Surrogate-model predictions

Within ML-estimated r²SCAN+rVV10, tetragonal Ni2B(101)/rhombohedral As(0001) is found to have an ideal work of separation of 1.88 J m⁻².
Within ML-estimated r²SCAN+rVV10, Heusler Co2MnSn(100)/cubic LuMg(100) is found to have an ideal work of separation of 3.87 J m⁻².
hexagonal MgB2(10-11)/tetragonal CoPt(100) was studied in ML-estimated r²SCAN+rVV10, where its ideal work of separation equals 3.65 J m⁻².
Within ML-estimated r²SCAN+rVV10, C15 YPt2(110)/orthorhombic Bi2S3(100) (remark: this method failed a lab check: work of separation) is found to have an ideal work of separation of 1.47 J m⁻².
Within ML-estimated r²SCAN+rVV10, delafossite PtCoO2(0001)/cubic RhSi(111) is found to have an ideal work of separation of 5.11 J m⁻².
hexagonal Sc5Si3(0001)/cubic Co2MnSi(111) was studied in ML-estimated r²SCAN+rVV10, where its ideal work of separation equals 3.92 J m⁻².
Within ML-estimated r²SCAN+rVV10, I4/mmm ZrAl3(001) on Fm-3m LuS(100) is found to have an ideal work of separation of 1.59 J m⁻².
hexagonal Zr5Ge3(10-10)/cubic LaPt2(110) was studied in ML-estimated r²SCAN+rVV10, where its ideal work of separation equals 3.86 J m⁻².
Within ML-estimated r²SCAN+rVV10, trigonal ZrTe2(0001)/rhombohedral RbDyO2(0001) (remark: this method failed a lab check: work of separation) is found to have an ideal work of separation of 0.36 J m⁻².
Within ML-estimated r²SCAN+rVV10, Fm-3m Co2MnGe(110) on P63/mmc Hf2S(10-10) is found to have an ideal work of separation of 2.76 J m⁻².
Within ML-estimated r²SCAN+rVV10, tetragonal V5Si3(110)/cubic Na2Se(111) (remark: this method failed a lab check: work of separation) is found to have an ideal work of separation of 0.82 J m⁻².
Within ML-estimated r²SCAN+rVV10, I-42d MgSiAs2(100) on F-43m ZnS(110) is found to have an ideal work of separation of 0.7 J m⁻².
hexagonal TiB2(0001)/rhombohedral CrGeTe3(0001) was studied in ML-estimated r²SCAN+rVV10 (remark: this method failed a lab check: work of separation), where its ideal work of separation equals 2.45 J m⁻².
Within ML-estimated r²SCAN+rVV10, Pn-3m Ag2O(110) on Fm-3m BaS(100) is found to have an ideal work of separation of 1.22 J m⁻².
Within ML-estimated r²SCAN+rVV10, Fm-3m YPo(100) on I-42d SiO2(001) (remark: this method failed a lab check: work of separation) is found to have an ideal work of separation of 1.67 J m⁻².
Cmcm YSi(111) on Pnma ThSe2(100) was studied in ML-estimated r²SCAN+rVV10 (remark: this method failed a lab check: work of separation), where its ideal work of separation equals 0.98 J m⁻².
Within ML-estimated r²SCAN+rVV10, rock-salt InTe(110)/rhombohedral NaScO2(10-14) (remark: this method failed a lab check: work of separation) is found to have an ideal work of separation of 0.4 J m⁻².
Within ML-estimated r²SCAN+rVV10, trigonal SrMg2As2(10-11)/antifluorite Na2Te(110) is found to have an ideal work of separation of 0.46 J m⁻².
Within ML-estimated r²SCAN+rVV10, C2/m TaSb2(20-1) on Im-3m Nb(110) is found to have an ideal work of separation of 2.8 J m⁻².
Within ML-estimated r²SCAN+rVV10, monoclinic CoGe(001)/rhombohedral Bi2Te3(0001) (remark: this method failed a lab check: work of separation) is found to have an ideal work of separation of 1.25 J m⁻².
cubic CsPbBr3(100)/orthorhombic SrHfO3(001) was studied in ML-estimated r²SCAN+rVV10, where its ideal work of separation equals 0.83 J m⁻².
Within ML-estimated r²SCAN+rVV10, cubic RhSi(100)/tetragonal CuAl2(211) is found to have an ideal work of separation of 2.72 J m⁻².
the Be(0001)/HfO2(101) (tetragonal zirconia type) interface was studied in ML-estimated r²SCAN+rVV10 (remark: this method failed a lab check: a work of adhesion's change between two substrates), where its ideal work of separation equals 1.19 J m⁻².
hexagonal Zn(0001)/rutile IrO2(100) was studied in ML-estimated r²SCAN+rVV10, where its ideal work of separation equals 2.35 J m⁻².
cubic Dy2O3(110)/cubic Lu2O3(110) was studied in ML-estimated r²SCAN+rVV10, where its ideal work of separation equals 2.9 J m⁻².
the Ta(110)/anti-CdI2-structured Nb2C(0001) interface was studied in ML-estimated r²SCAN+rVV10 (remark: this method has passed no lab check, and failed one on pairs that react), where its ideal work of separation equals 5.44 J m⁻².
MAX-phase Ti2GaN(0001)/bcc Li(111) was studied in ML-estimated r²SCAN+rVV10, where its ideal work of separation equals 2.19 J m⁻².
Within ML-estimated r²SCAN+rVV10, B2 HoRh(110)/orthorhombic Hf3AlN(021) is found to have an ideal work of separation of 3.3 J m⁻².
Within ML-estimated r²SCAN+rVV10, Cmcm TaB(111) on Fm-3m LiCl(100) (remark: this method failed a lab check: work of separation) is found to have an ideal work of separation of 0.66 J m⁻².
Within ML-estimated r²SCAN+rVV10, cubic FeRh(100)/cubic CoSi(100) is found to have an ideal work of separation of 4.16 J m⁻².
Within ML-estimated r²SCAN+rVV10, hexagonal Hf(10-10)/413 MAX phase AlTi4N3(0001) is found to have an ideal work of separation of 4.06 J m⁻².
rhombohedral KErS2(10-14)/rhombohedral GeTe(11-20) was studied in ML-estimated r²SCAN+rVV10, where its ideal work of separation equals 0.47 J m⁻².